MnNi3Al4 (No. 47) / ML-r2SCAN meta-GGA / optical absorption per unit volume of a small spherical particle in water between 700 and 1350 nm 6.9 μm²/μm³